Surrogate-model predictions

{"compound": "zinc-blende carborundum", "system": "chlorine substitutional on carbon paired with an interstitial hydrogen atom", "method": "ML-estimated HSE06", "binding energy (positive if they attract) (Cl_C(+3) + H_i(+1) → Cl_C–H_i(+4)) [eV]": -0.98}
{"compound": "monoclinic hafnium dioxide", "system": "beryllium substitutional on hafnium paired with a lutetium substitutional on hafnium", "method": "ML-predicted HSE06", "binding energy (positive if they attract) (between neutral defects) [eV]": 1.33}
{"compound": "m-zirconium oxide", "system": "oxygen vacancy paired with an interstitial iron atom", "method": "ML-estimated HSE06", "binding energy (positive if they attract) (v_O(+1) + Fe_i(+1) → v_O–Fe_i(+2)) [eV]": 0.77}